At the ML-r2SCAN+rVV10 with HSE06 band edges level, a trigonal lanthanum oxyselenide (01$\bar{1}$1)/orthorhombic yttrium fluoride (101) junction shows a ΔE$_{v}$ (La$_{2}$O$_{2}$Se relative to YF$_{3}$) of 5.26 eV.